Output of a DFT surrogate for materials that may not exist (not first-principles results).

With ML-r²SCAN, we obtain for AgCrZrSe4 [P2/m] (at 300 kelvin) an isotopically pure lattice thermal conductivity of 1.1 W/(m K).